Provenance: each value below was estimated by a machine-learned model emulating the named method, and none was calculated or measured. Some random noise has been added.

Method: ML-HSE06; property: pair dissociation energy (energy needed to split the neutral pair into isolated neutral defects); structure: the Be-on-In substitution adjacent to interstitial Co in InGaAs2 (P-4m2); value: 1.0 eV.
We report the ML-r2SCAN dopant segregation energy (positive if the dopant prefers the semiconductor interior to every interface site) for In substituting for Ge at the boundary between Ge(001) and a film of amorphous Lu2O3 (remark: an idealized interface; a learned potential made the glass) as about -0.38 eV.
The binding energy (cost of moving the two defects far apart, all species neutral) for Sc2O3 (Ia-3) with P substituting for O sitting right next to an extra B atom between lattice sites, according to ML-HSE06, is 3.98 eV.
The defect-pair binding energy (all species neutral, positive for attraction) obtained with ML-HSE06 for Cl at an interstitial site and Ni substituting for Zr side by side in monoclinic ZrO2 is 1.7 eV.
The pair dissociation energy (energy needed to split the neutral pair into isolated neutral defects) obtained with ML-HSE06 for the 1NN complex of an extra W atom between lattice sites with Zr on the In sublattice in InP is 1.02 eV.
The ML-r2SCAN data give the work of separation (relaxed, with the impurity staying on whichever surface gives the lower energy) for Ag(111) in contact with HfO2(101) (tetragonal zirconia structure) across an interface containing F at an areal density of 8.9 nm^-2 (remark: not checked against measurements) as 1.10 J/m².
The ML-r2SCAN result for the interfacial segregation energy of substitutional B on the Si site at the buried interface of WB2-covered Si(111) (remark: an idealized interface) is 0.1 eV.
The ML-r2SCAN prediction for the dopant segregation energy (best interface site relative to the semiconductor interior, negative if the interface is preferred) of an interface between Gd3Si5 (AlB2 type with ordered vacancies) and Si(110) containing Co at an interstitial site (remark: an idealized interface) is -1.94 eV.
